Output of a DFT surrogate for possibly hypothetical materials (not first-principles results).

When a (0001)-oriented surface of lithium barium phosphide (Li7BaP) (P3m1, no. 156) is calculated with ML-RPBE, the DFT-RPBE OH adsorption energy is -2.1 eV.
We ran ML-BEEF-vdW, on RPBE's structures on a (101)-oriented surface of scandium titanium nitride (ScTi4N5) (C2/m, no. 12) and found that its ΔE_ads of O* (DFT, BEEF-vdW) is -0.7 eV.
We ran ML-RPBE on the (10-10) surface of Au2Ga2Sn (P63/mmc) and found that its DFT-RPBE OH adsorption energy is -0.3 eV.
When a (001)-oriented surface of Mo-Ga-Au compound MoGaAu (Amm2, no. 38) is calculated with ML-RPBE, the DFT-RPBE CO adsorption energy is -0.7 eV.
We ran ML-RPBE on a (112)-oriented surface of Mn-Co-Pt-Sn compound MnCoPtSn (P4_2/mmc, no. 131) and found that its H adsorption energy (RPBE) is -0.4 eV.
When a (01-18)-oriented surface of scandium lithium carbide (Sc3LiC4) (R-3m, no. 166) is calculated with ML-BEEF-vdW, on RPBE's structures, the ΔE_ads of H* (DFT, BEEF-vdW) is -1.0 eV.
When a (001)-oriented surface of Gd-Ta-Ru compound GdTaRu2 (P4/mmm, no. 123) is calculated with ML-RPBE, the H adsorption energy (RPBE) is -0.6 eV.
We ran ML-r2SCAN meta-GGA on a (010)-oriented surface of iridium zinc indium arsenide (Ir15Zn12In2As2) (P2/m, no. 10) and found that its r2SCAN-calculated hydrogen adsorption energy ΔE_H is -0.9 eV.
We ran an ML model of the study of adsorption in HSE06+D4 (starting from r2SCAN's structures) on a (110)-oriented surface of gallium vanadium oxide (GaV2O4) (I-43m, no. 217) and found that its HSE06+D4 adsorption energy of chlorine is -1.8 eV.
We ran an ML model of the study of adsorption in HSE06+D4 (starting from r2SCAN's structures) on the (11-20) surface of Ho12N13 (P63/m) and found that its HSE06+D4 adsorption energy of hydrogen is -2.1 eV.
We ran ML-BEEF-vdW, on RPBE's structures on a (10-1)-oriented surface of Fe-Co-Ni compound Fe3CoNi6 (P2_1/m, no. 11) and found that its ΔE_ads of S* (DFT, BEEF-vdW) is -2.0 eV.
We ran ML-RPBE on a (210)-oriented surface of scandium selenide (Sc10Se19) (P4_2/n, no. 86) and found that its DFT-RPBE CO adsorption energy is -0.5 eV.
We ran an ML model of the study of adsorption in HSE06+D4 (starting from r2SCAN's structures) on a (001)-oriented surface of zirconium tungsten nitride (ZrWN) (P4/nmm, no. 129) and found that its HSE06+D4 adsorption energy of hydrogen is 0.4 eV.
We ran ML-RPBE on a (011)-oriented surface of zirconium platinum carbide (Zr3PtC) (Cmcm, no. 63) and found that its H adsorption energy (RPBE) is -1.0 eV.
We ran ML-RPBE on the (100) surface of TbPaC2 (I41/amd) and found that its H adsorption energy (RPBE) is -0.6 eV.
We ran ML-RPBE on a (110)-oriented surface of Ta-Co-Rh-Ga compound TaCoRhGa (F-43m, no. 216) and found that its O adsorption energy (RPBE) is -1.6 eV.
We ran ML-RPBE on a (114)-oriented surface of nickel zinc silicide (Ni5Zn2Si) (I4/mmm, no. 139) and found that its H adsorption energy (RPBE) is -0.6 eV.
We ran ML-RPBE on the (110) surface of Mn3RuO8 (Immm) and found that its H adsorption energy (RPBE) is -1.5 eV.
We ran ML-RPBE on a (100)-oriented surface of lanthanum indium bismuth arsenide (LaInBiAs) (P2_1/m, no. 11) and found that its DFT-RPBE OH adsorption energy is -0.6 eV.
We ran an ML model of the study of adsorption in HSE06+D4 (starting from r2SCAN's structures) on the (001) surface of Y5Sb14Mo15 (P-42m) and found that its energy of adsorption of OH from the D4-corrected HSE06 hybrid functional is -0.7 eV.
We ran an ML model of the study of adsorption in HSE06+D4 (starting from r2SCAN's structures) on a (110)-oriented surface of chalcopyrite CuInTe2 and found that its HSE06+D4 adsorption energy of fluorine is 0.3 eV.
We ran ML-RPBE on a (001)-oriented surface of strontium selenide (Sr6Se5) (I4/mmm, no. 139) and found that its H adsorption energy (RPBE) is -0.5 eV.
We ran an ML model of the study of adsorption in HSE06 (starting from r2SCAN+rVV10's structures) on a (010)-oriented surface of yttrium iron silicide (YFe10Si2) (Immm, no. 71) and found that its HSE06 adsorption energy of O is -1.6 eV.
We ran an ML model of the study of adsorption in HSE06+D4 (starting from r2SCAN's structures) on a (110)-oriented surface of hafnium iron germanide (HfFe4Ge2) (P4_2/mnm, no. 136) and found that its HSE06+D4 adsorption energy of chlorine is -2.3 eV.
We ran ML-RPBE on a (112)-oriented surface of magnesium gallium selenide (MgGa2Se4) (Fddd, no. 70) and found that its N adsorption energy (RPBE) is 1.9 eV.
We ran an ML model of the study of adsorption in HSE06+D4 (starting from r2SCAN's structures) on the (031) surface of Ti3Ta (Imm2) and found that its energy of adsorption of CO from the D4-corrected HSE06 hybrid functional is -3.9 eV.
We ran ML-RPBE on a (110)-oriented surface of Ir-Rh-Ag compound IrRhAg6 (Fm-3m, no. 225) and found that its S adsorption energy (RPBE) is -1.4 eV.
We ran ML-RPBE on the (210) surface of OsCuP (Pnma) and found that its H adsorption energy (RPBE) is -0.5 eV.
When the (100) surface of Mg3Ti15AlPd13 (P4/mmm) is calculated with ML-r2SCAN meta-GGA, the r2SCAN-calculated oxygen adsorption energy ΔE_O is -3.2 eV.
We ran an ML model of the study of adsorption in HSE06+D4 (starting from r2SCAN's structures) on a (110)-oriented surface of Re-Pt compound RePt2 (Immm, no. 71) and found that its HSE06+D4 adsorption energy of hydrogen is -0.8 eV.
We ran an ML model of the study of adsorption in HSE06 (starting from r2SCAN's structures) on a (20-1)-oriented surface of Sr2Ga4Si3Ge2 (C2/m, no. 12) and found that its HSE06 adsorption energy of H is -0.3 eV.
When the (121) surface of Pr3Rh4Ge4 (Immm) is calculated with ML-RPBE, the H adsorption energy (RPBE) is -0.5 eV.